Surrogate-model predictions

Formula & Theory & Remark & Result \\
\hline
Pm-3m MgAu(111) on I4/mmm TiH2(101) & ML-predicted r2SCAN+rVV10 & - & work per unit area to separate the interface into two free surfaces 1.48 J m-2 \\
P6/mmm SrAg5(11-21) on P42/mnm MgTa2O6(101) & ML-predicted r2SCAN+rVV10 & this method failed a lab check: work of separation & work per unit area to separate the interface into two free surfaces 0.85 J m-2 \\
Au(111) on NbSi2(0001) (C40 structure) & ML-predicted r2SCAN+rVV10 & this method has passed no lab check, and failed one on pairs that react & reversible work per unit area to separate the interface into two free surfaces 2.68 J m-2 \\
P63mc CdS(10-10) on a R-3m AgScO2(01-12) substrate & ML-predicted r2SCAN+rVV10 & - & work per unit area to separate the interface into two free surfaces 0.95 J m-2 \\
Pm-3n W(111) on an I4/mmm Ba4Sb2O(001) substrate & ML-predicted r2SCAN+rVV10 & this method failed a lab check: work of separation & work per unit area to separate the interface into two free surfaces 1.84 J m-2 \\
I41/amd Sn(101) on a P6/mmm SrPd5(10-10) substrate & ML-predicted r2SCAN+rVV10 & - & work per unit area to separate the interface into two free surfaces 3.3 J m-2 \\
Pnma Cr3C2(100) on a Fm-3m NdS(100) substrate & ML-predicted r2SCAN+rVV10 & - & work per unit area to separate the interface into two free surfaces 2.38 J m-2 \\
CoAl(110) on RuB2(210) (ruthenium diboride structure) & ML-predicted r2SCAN+rVV10 & this method has passed no lab check, and failed one on pairs that react & reversible work per unit area to separate the interface into two free surfaces 3.7 J m-2 \\
Pm-3m ScPd3(111) on a P63mc BeO(0001)B substrate & ML-predicted r2SCAN+rVV10 & this method failed a lab check: work of separation & work per unit area to separate the interface into two free surfaces 2.03 J m-2 \\
R-3m TlBiS2(10-11) on a R-3m Ca2PI(0001) substrate & ML-predicted r2SCAN+rVV10 & - & work per unit area to separate the interface into two free surfaces 0.32 J m-2 \\
Immm Nb3B4(001) on an Ibam Ba2ZnAs2(010) substrate & ML-predicted r2SCAN+rVV10 & this method failed a lab check: work of separation & work per unit area to separate the interface into two free surfaces 1.93 J m-2 \\
Pm-3m VIr3(100) on a C2/m Sb2AsS2(20-1) substrate & ML-predicted r2SCAN+rVV10 & this method failed a lab check: work of separation & work per unit area to separate the interface into two free surfaces 2.86 J m-2 \\